At the ML-r²SCAN level, Li3In15BiPb8O42 (space group Cm) shows a predicted band gap including spin-orbit coupling of 0.0 eV. At the ML-r²SCAN level, the Ag-Pd-La compound Ag₄PdLa₂ (space group P-6m2, #187) shows an elastic stiffness C44 of 18 GPa. At the ML-r²SCAN level, KCuO (potassium copper oxide) (space group I4/mmm, #139) shows a lattice vibrational free energy at 200 K of 23 meV/atom. At the ML-r2SCAN+rVV10 level, C₈H₆Cl₂In₂N₄ (space group P2₁/c, #14) shows a glass limit of κ_lat of 0.64 W/(m·K).